ML-r²SCAN+rVV10 predicts that ordered CsBaSb₀.₅As₀.₅ (space group P4mm) has an effective hole mass for density of states calculations of 2.10 m0. ML-r²SCAN+rVV10 gives B₃H₆CSe₂O₂ (space group Pc) an effective hole mass for density of states calculations of 3.72 m0. ML-r²SCAN+rVV10 predicts that K₂Nb₃O₅Cl₇ (space group C2/c) has an effective hole mass for density of states calculations of 7.0 m0. ML-DFT-r2SCAN gives K₂PtO₃ (space group P6₃/mcm) an effective hole mass for density of states calculations of 8.4 m0. ML-r²SCAN+rVV10 predicts that PbBeSbH6Br3 (space group Pm) has an effective hole mass for density of states calculations of 1.04 m0. ML-DFT-r2SCAN gives Fe6ReIrO15 (space group Cm) an effective hole mass for density of states calculations of 5.6 m0. ML-r²SCAN+rVV10 predicts that MgB₂Pb₄Br₃O₉ (space group C2) has an effective hole mass for density of states calculations of 5.3 m0. ML-r²SCAN+rVV10 predicts that Os(NH₃)₄(NO)F₃ (space group I4mm) has an effective hole mass for density of states calculations of 14.1 m0.